Surrogate-model predictions

crystal & method & remark & work of separation [J/m²] \\
\hline
hexagonal Ti$_2$InN(0001)/rhombohedral Al$_2$O$_3$(11$\bar{2}$3) interface & estimated r2SCAN+rVV10 & this method failed a lab check: work of separation & 2.51 \\
cubic CsCl(110)/rhombohedral Sr$_2$NBr(10$\bar{1}$4) interface & estimated r2SCAN+rVV10 & - & 0.43 \\